Output of a DFT surrogate for possibly hypothetical materials

When a (01-15) slab of rhombohedral ordered K₀.₆₂₅Na₀.₃₇₅Br (R-3m) is calculated with ML-r²SCAN+rVV10, the E_vac − E_VBM is 6.12 eV.
When a (101) slab of tetragonal MgS₃ (P-42₁m) is calculated with ML-r2SCAN, the E_vac − E_VBM is 5.63 eV.
When a (110) slab of monoclinic NbICl₂F (P2₁/c) is calculated with ML-r²SCAN+rVV10, the E_vac − E_VBM is 6.61 eV.
We ran ML-r2SCAN on a (12-1) slab of triclinic Ba₃B₃N₅ (P-1) and found that its E_vac − E_VBM is 2.72 eV.
When a (116) slab of tetragonal Cd₂BeS₃ (P-4m2) is calculated with ML-r2SCAN, the E_vac − E_VBM is 6.34 eV.
When the (121) surface of Rb4PbSi2Se8 (Ibam) is calculated with ML-r²SCAN+rVV10, the E_vac − E_VBM is 4.51 eV.
When a (10-14) slab of rhombohedral LiAlO₂ (R-3m) is calculated with ML-r²SCAN+rVV10, the E_vac − E_VBM is 6.16 eV.
We ran ML-r²SCAN+rVV10 on a (001) slab of triclinic ThTe₂I₂ (P-1) and found that its E_vac − E_VBM is 5.71 eV.
When a (31-2) slab of monoclinic Cr₂Ti₂O₇ (C2/m) is calculated with ML-r²SCAN+U+rVV10, the E_vac − E_VBM is 6.15 eV.
We ran ML-r2SCAN on the (10-12) surface of Sr3ZnRu2O9 (P-3m1) and found that its E_vac − E_VBM is 5.20 eV.
When a (01-2) slab of triclinic Ca₁₅Th₃Sn₆P₂₂ (P-1) is calculated with ML-r2SCAN, the E_vac − E_VBM is 4.17 eV.
When a (20-1) slab of monoclinic VTa₂O₇ (C2/c) is calculated with ML-r2SCAN, the E_vac − E_VBM is 6.01 eV.
When a (100) slab of cotunnite SrF₂ is calculated with ML-r2SCAN, the E_vac − E_VBM is 8.06 eV.
We ran ML-r2SCAN on a (100) slab of triclinic Ag₂Mo₂O₇ and found that its E_vac − E_VBM is 6.69 eV.
We ran ML-r2SCAN on a (01-1) slab of triclinic Sr₂InAlO₅ (P-1) and found that its E_vac − E_VBM is 5.08 eV.
When the (110) surface of TiSn4O10 (P-421m) is calculated with ML-r²SCAN+rVV10, the E_vac − E_VBM is 7.77 eV.